Properties predicted by machine learning for possibly hypothetical materials (not first-principles results).

ML-DFT-r2SCAN gives Ag1 Mg1 Pd3 (C2/c) a predicted band gap of 0.00 eV.
ML-DFT-r2SCAN gives Cu1 Nd2 Pt1 (P21/m) a room-temperature resistivity of 34.5 μΩ·cm.
ML-r²SCAN+rVV10 predicts that non-crystalline In17Sb11Se10Te62 (remark: a learned potential made the glass) has a formation energy relative to the pure elements of -0.13 eV atom⁻¹.
ML-HSE06 + SOC predicts that In0.3125Ga0.6875As/Ge, strained to Si0.6875Ge0.3125 (001) (remark: this method failed a lab check) has a ΔE_c (Ge relative to In0.3125Ga0.6875As) of 0.29 eV.
ML-HSE06 + SOC gives In0.1875Al0.5Ga0.3125P/Al0.8125Ga0.1875As0.9375P0.0625, strained to GaAs (001) (remark: this method failed a lab check) a ΔE_c (Al0.8125Ga0.1875As0.9375P0.0625 relative to In0.1875Al0.5Ga0.3125P) of 0.19 eV.
ML-DFT-r2SCAN gives non-crystalline In0.78Sn0.14W0.05Mg0.03O1.63 (remark: a learned potential made the glass) a static relative permittivity of 16.6.
ML-r²SCAN+U predicts that Cr1 Ge2 Ho1 O4 (P-42m) has a bulk elastic modulus of 102 GPa.
ML-DFT-r2SCAN predicts that the (0001) facet of Co2 In2 Si3 (P3m1) has a surface energy per unit area of 0.63 J/m2.
ML-r²SCAN+rVV10 predicts that non-crystalline Si0.2Se0.8 (remark: a learned potential made the glass) has a modulus of elasticity of 11.3 GPa.
ML-r²SCAN+rVV10 with HSE06 band edges gives cubic PbSe(100)/cubic GaN(110) a ΔE_v (PbSe relative to GaN) of 1.58 eV.
ML-DFT-r2SCAN gives the (101) surface of W5Ni3 (I4/mcm) an adsorption energy E_ads of H at the r2SCAN level of -1.00 eV.
ML-r²SCAN with HSE06 band edges gives fluorine replacing sulfur in Pt2 Rb1 S3 (R-3m) (in the growth environment that most promotes this defect) (remark: further charges may be stable) a defect formation energy E^f for a mid-gap Fermi level of 2.31 eV.